Predictions of a model fitted to DFT for materials that may not exist

Compound; Space group; System; Functional; Remark; (0/-) CTL above the VBM [eV]
monoclinic NbFeNaS3; P21/m, #11; Ag(S); ML-DD-RSH-CAM; further charges may be stable; 0.9
monoclinic Sr5Si2N6; C2/c, #15; V(Si); ML-hybrid DFT (HSE06); further charges may be stable; 2.1
trigonal Si6As8Se3; P3m1, #156; V(Se); ML-hybrid DFT (HSE06); further charges may be stable; 1.0
SrLaAgTe3; Pnma; F on Te's site; ML-r2SCAN+rVV10 with HSE06 band edges; further charges may be stable; 1.5
triclinic Ga2Zn3CdAg2S8; P1, #1; Li(Zn); ML-r2SCAN with HSE06 band edges; further charges may be stable; 0.3
yavapaiite-type BaHfP2O8; -; C(O); ML-r2SCAN with HSE06 band edges; further charges may be stable; 3.6
NbO(AsO4); P4/n; As vacancy; ML-hybrid DFT (HSE06); further charges may be stable; 2.6
rhombohedral Ba6MgSnB6O18; R-3, #148; N(O); ML-r2SCAN with HSE06 band edges; further charges may be stable; 2.5
orthorhombic TaLiCs2S4; Fddd, #70; I(S); ML-hybrid DFT (HSE06); further charges may be stable; 3.6
Sr2ZnN2; I4/mmm; Li on Zn's site; ML-DD-RSH-CAM; further charges may be stable; 0.8
tetragonal MgAg2GeS4; I-4, #82; Li(Mg); ML-r2SCAN with HSE06 band edges; further charges may be stable; 0.3
rhombohedral Sr6ScAlB6O18; R-3, #148; Mg(Sc); ML-r2SCAN with HSE06 band edges; further charges may be stable; 1.5
triclinic hafnium titanate; P-1, #2; vanadium replacing Ti; ML-r2SCAN with HSE06 band edges; further charges may be stable; 3.4
rhombohedral Al3GaO6; R-3, #148; Ge(Ga); ML-DD-RSH-CAM; further charges may be stable; 7.5
monoclinic SrSnP2O8; C2/c, #15; Li(Sr); ML-DD-RSH-CAM; further charges may be stable; 2.6
SrMg3SiN4; I41/a; Li on Sr's site; ML-hybrid DFT (HSE06); further charges may be stable; 0.4
monoclinic P2Te2O9; Cc, #9; Cl(O); ML-r2SCAN with HSE06 band edges; further charges may be stable; 3.9
rhombohedral AlZnPSe; R3m, #160; N(Se); ML-r2SCAN with HSE06 band edges; further charges may be stable; 0.1
orthorhombic SnCaSr; Pnma, #62; Fe(Sn); ML-r2SCAN with HSE06 band edges; further charges may be stable; 0.5
orthorhombic yttrium molybdate; Pba2, #32; H(i); ML-r2SCAN with HSE06 band edges; further charges may be stable; 4.7
Cs2NiTePb2O8; P4bm; N on O's site; ML-r2SCAN with HSE06 band edges; further charges may be stable; 1.2
trigonal AlLa3Te6; P3, #143; vanadium replacing Al; ML-hybrid DFT (HSE06); further charges may be stable; 0.8
orthorhombic Mg3SeS2; Immm, #71; B(Se); ML-hybrid DFT (HSE06); further charges may be stable; 1.2
rhombohedral Gd2SrSe4; R-3, #148; V(Se); ML-hybrid DFT (HSE06); further charges may be stable; 2.8